Estimated by a model fitted to DFT

{"compound": "YZn(110) (Pm-3m)/PtGe(101) (Pnma) junction", "method": "estimated r2SCAN+rVV10", "interface separation energy [J m-2]": 3}
{"compound": "CuAl₂(101) (I4/mcm)/Ta₂Si(101) (I4/mcm) junction", "method": "estimated r2SCAN+rVV10", "interface separation energy [J m-2]": 3.9}
{"compound": "MgIn₂S₄(100) (Fd-3m)/Ba₄Sb₂O(001) (I4/mmm) junction", "method": "estimated r2SCAN+rVV10", "interface separation energy [J m-2]": 1}
{"compound": "TaIr₃(100) (Pm-3m)/TaC(100) (Fm-3m) junction", "method": "estimated r2SCAN+rVV10", "interface separation energy [J m-2]": 3.8}
{"compound": "Ti-terminated Ti₂GaC(0001) (211 MAX structure) covered by Os(0001)", "method": "estimated r2SCAN+rVV10", "remark": "this method has passed no lab check, and failed one on pairs that react", "work of interfacial separation per unit area [J m-2]": 5.8}
{"compound": "Fm-3m NbN(100) on Fm-3m ThSe(100)", "method": "estimated r2SCAN+rVV10", "interface separation energy [J m-2]": 1.3}
{"compound": "LaPt₂(111) (Fd-3m)/La(0001) (P6₃/mmc) junction", "method": "estimated r2SCAN+rVV10", "interface separation energy [J m-2]": 2.6}
{"compound": "Sr(111) on CaTiO3(100) (orthorhombic perovskite structure)", "method": "estimated r2SCAN+rVV10", "remark": "this method failed a lab check: a work of adhesion's change between two substrates", "work of interfacial separation per unit area [J m-2]": 1.2}